Learned estimates of DFT results for known or invented materials (not first-principles results)

When Li₂SrZrO₄ [I4̄2m] is calculated with ML-HSE06 hybrid DFT, the predicted min. direct gap is 6.16 eV.